Rough figures, taken from calculations and perturbed at random

{"compound": "ZnGaInO4", "space_group": "#10", "system": "pair made of the O self-interstitial and Mg on the Zn site (O_i–Mg_Zn), long-range-ordered alloy", "method": "approximate HSE", "Eb (> 0 is attractive) for (Mg_Zn–O_i)^{-2} formed from Mg_Zn^{0} + O_i^{-2} [eV]": -0.04}
{"compound": "4H-SiC", "space_group": "P63mc", "system": "Al on Si's site next to interstitial O", "method": "approximate HSE", "Eb (> 0 is attractive) for Fermi energy at the valence band edge [eV]": 1.37}